Rough figures, taken from calculations and perturbed at random

When aluminum at a silicon site paired with silicon substituting for carbon in 4H-SiC is calculated with approximate HSE06, the stabilization energy of the pair in Al_Si(-1) + Si_C(+1) → Al_Si–Si_C(0) is 0.54 eV.
We ran approximate HSE06 on the nearest-neighbour configuration of the O monovacancy and the V_Ga defect in monoclinic Ga2O3 (remark: a lower state of v_Ga–v_O(+2) may be missing; v_Ga–v_O can rearrange into a lower defect; v_Ga can rearrange into a lower defect) and found that its pair binding energy (v_Ga(0) + v_O(+2) → v_Ga–v_O(+2)) is 2.25 eV.
When a missing Te atom beside Ga replacing a Cd atom in zinc-blende CdTe is calculated with approximate HSE06, the binding energy associated with Ga_Cd(+1) + v_Te(+2) → Ga_Cd–v_Te(+3) is -0.86 eV.
When one Y atom in place of a host Hf atom with one Ta atom in place of a host Hf atom as its nearest neighbour in HfZrO4 (Pc) (an ordered alloy) is calculated with approximate HSE06, the binding energy (positive if they attract) (Ta_Hf(0) + Y_Hf(-1) → Ta_Hf–Y_Hf(-1)) is -0.02 eV.
We ran approximate HSE06 on a complex of Sc in place of one Hf atom and a W_Hf substitution in monoclinic HfO2 (remark: the host may rearrange around Sc_Hf(+1)) and found that its Fermi-level-dependent binding energy at the host's own trapped hole's level is -0.57 eV.
When Ge on the In site next to N in place of one O atom in bixbyite In2O3 is calculated with approximate HSE06, the binding energy evaluated at mid-gap is 0.18 eV.
We ran approximate HSE06 on the Al_Si-B_Si complex in alpha-quartz SiO2 and found that its stabilization energy of the pair in Al_Si(-1) + B_Si(-1) → Al_Si–B_Si(-2) is -0.99 eV.
When substitutional F on the O sublattice paired with a Sr_Zr substitution in monoclinic ZrO2 is calculated with approximate HSE06, the binding energy associated with F_O(+1) + Sr_Zr(-2) → F_O–Sr_Zr(-1) is 0.8 eV.
We ran approximate HSE06 on La on Al's site next to La on Al's site in α-Al2O3 and found that its binding energy (attraction positive) for La_Al(0) + La_Al(0) + e⁻ → La_Al–La_Al(-1) is 0.15 eV.
When substitutional aluminum on the germanium sublattice beside substitutional aluminum on the germanium sublattice in rutile GeO2 (P42/mnm) is calculated with approximate HSE06, the neutral complex dissociation energy is 0.56 eV.
When Hf at a site normally held by Al next to an interstitial N atom in wurtzite AlN is calculated with approximate HSE06, the binding energy for Hf_Al(+1) + N_i(-1) → Hf_Al–N_i(0) is 1.77 eV.
When a nearest-neighbor pair of a Si_B substitution and a Si atom occupying a B site in cubic BN is calculated with approximate HSE06, the charge-conserving binding energy for Si_B(0) + Si_B(+1) → Si_B–Si_B(+1) is 0.98 eV.
When a nearest-neighbor pair of substitutional Ga on the Sn sublattice and Ga substituting for Sn in rutile SnO2 (P42/mnm) is calculated with approximate HSE06, the binding energy (positive if they attract) (Ga_Sn(-1) + Ga_Sn(-1) → Ga_Sn–Ga_Sn(-2)) is -0.97 eV.
We ran approximate HSE06 on the Bi_Ge-S_Ge complex in germanium and found that its binding energy of the complex formed via Bi_Ge(+1) + S_Ge(0) + 2 e⁻ → Bi_Ge–S_Ge(-1) is 1.85 eV.
We ran approximate HSE06 on the Ti_Hf-H_i complex in HfSiO4 (I41/amd) and found that its binding energy for Ti_Hf(0) + H_i(+1) → Ti_Hf–H_i(+1) is -0.06 eV.
When the gallium vacancy beside aluminum substituting for zinc in InGaZnO4 (P2/m) (an ordered alloy) is calculated with approximate HSE06 (remark: Al_Zn–v_Ga(-2) can rearrange into a lower defect; Al_Zn–v_Ga can rearrange into a lower defect; v_Ga can rearrange into a lower defect), the binding energy of the complex formed via Al_Zn(+1) + v_Ga(-3) → Al_Zn–v_Ga(-2) is 1.17 eV.
When Bi on Si's site next to Bi on Si's site in silicon is calculated with approximate HSE06, the binding energy of the pair in charge state +2 is -0.07 eV.
We ran approximate HSE06 on a nearest-neighbor pair of an O vacancy and a vacancy on the O site in rock-salt MgO and found that its binding energy for v_O(0) + v_O(0) → v_O–v_O(0) is 0.23 eV.
When Al on C's site next to O on C's site in C (Fd-3m) is calculated with approximate HSE06, the pair binding energy at total charge 0 is 4.17 eV.
When the Cl_O-Sn_Zn complex in zincite (ZnO) is calculated with approximate HSE06, the energy released by the reaction Cl_O(+1) + Sn_Zn(+2) → Cl_O–Sn_Zn(+3) is -1.45 eV.
When N at a site normally held by S as a nearest neighbour of one O atom in place of a host S atom in 2H-MoS2 is calculated with approximate HSE06 (remark: N_S–O_S(0) has its parts in two layers), the binding energy in the neutral charge state is 0.02 eV.
When an extra, interstitial hydrogen atom paired with a hydrogen atom at an interstitial site in cuprite (Cu2O) is calculated with approximate HSE06, the binding energy (positive if they attract) (Fermi level at the valence band's top) is 0.1 eV.
When O substituting for Se next to Re at a W site in 2H-WSe2 is calculated with approximate HSE06 (remark: the donor level of Re_W is probably too deep), the E_B (neutral) is 0.48 eV.
We ran approximate HSE06 on the Sn-on-Ga substitution immediately neighbouring Be on the Ga sublattice in cubic GaAs and found that its binding energy (positive if they attract) (Be_Ga(-1) + Sn_Ga(+1) → Be_Ga–Sn_Ga(0)) is 0.08 eV.
We ran approximate HSE06 on the Zn_Ga substitutional defect paired with Fe at a site normally held by Ga at nearest-neighbour distance in wurtzite GaN (P63mc) and found that its binding energy (positive if they attract) (Fe_Ga(0) + Zn_Ga(-1) → Fe_Ga–Zn_Ga(-1)) is -0.06 eV.